None of the values below was calculated or measured; each is a machine-learned estimate of what the named method would yield. Some random noise has been added.

The value we adopt for the ML-estimated HSE06 binding energy (positive if they attract) (between neutral defects) of the Sb_N-Pt_i complex in sinoite (disilicon dinitride oxide) is about 2.0 eV.
At the ML-estimated HSE06 level, the pair binding strength (energy by which the neutral pair lies below its separate neutral constituents) for the gallium-on-W substitution and sodium at a site normally held by W on neighbouring sites in ML WSe2 is 0.7 eV.
Modelling Mg on Si's site next to interstitial O in diamond cubic Si (Fd-3m) with ML-estimated HSE06, one finds that the binding energy (positive if they attract) (between neutral defects) is about 0.88 eV.
Question: For Ag(111) on B-ended TiB2(0001) (aluminium diboride type) with an amount of oxygen equivalent to 0.57 ML between them (remark: this method has passed no lab check, and failed one on pairs that react), what is the relaxed separation work (lower of the values for leaving the impurity on the film or on the substrate) in ML-estimated r²SCAN+rVV10? Answer: about 1.5 J/m^2.
Going by ML-estimated HSE06, the binding energy (positive if they attract) (between neutral defects) for nitrogen at the germanium position complexed with scandium at the silicon position in zinc-blende SiGe (modeled as an ordered alloy) should be about 2.99 eV.
According to ML-estimated r2SCAN, the bulk-to-interface segregation energy for the Zr_i defect at the NbCo2Ga/Si(100) interface (remark: an idealized interface) equals -4.13 eV.
The ML-estimated HSE06 result for the E_b (energy released on pairing) for neutral pair from neutral constituents of a Ca–W defect pair (Ca_Ga–W_Ga) in wurtzite GaN (P6_3mc, #186) is 1.5 eV.
For the impurity-modified work of separation for the W(110)/LaAlO3(10-14) (rhombohedral perovskite type) interface with 7.4e14 sulfur atoms per square centimetre (remark: not checked against measurements), the ML-estimated r2SCAN value is 0.2 J/m^2.
Modelling an interstitial cobalt atom at an interface site in the Ti2Pd (relaxed from COD 1522585)/Ge(110) stack (remark: an idealized interface) with ML-estimated r2SCAN, one finds that the dopant segregation energy (positive if the dopant prefers the semiconductor interior to every interface site) is about -2.87 eV.
